ML estimates for known or invented materials (not calculations):

Within ML-r2SCAN+rVV10, Rh(001) on AlN(11−20) (wurtzite structure) (remark: this method failed a lab check) is found to have a work of separation of 2.72 J m-2.